ML estimates for known or invented materials (not first-principles results).

Formula	Symmetry	Case	Theory	Remark	Result
CaFe2O4-type SrSc₂O₄	-	N substituting for O, Δμ at the growth limit of lowest defect ΔHf	ML-r2SCAN with HSE06 band edges	further charges may be stable	ΔHf (EF = E_VBM + Eg/2) 1.48 eV
Cd₃BeTe₄	P4̄3m, No. 215	Mg substituting for Be, Δμ at the growth limit of lowest defect ΔHf	ML-r2SCAN+rVV10 with HSE06 band edges	further charges may be stable	ΔHf (EF = E_VBM + Eg/2) -0.08 eV
Cd₄Te₂SeS	I4̄2m, No. 121	N substituting for Te	an ML model of the study of a defect (r2SCAN+rVV10, against HSE06's band edges)	further charges may be stable	defect formation energy at mid-gap under the most favorable growth conditions 2.92 eV
α-Li₅AlO₄	-	Mg in an interstitial position, Δμ at the growth limit of lowest defect ΔHf	ML-r2SCAN with HSE06 band edges	further charges may be stable	ΔHf (EF = E_VBM + Eg/2) 0.79 eV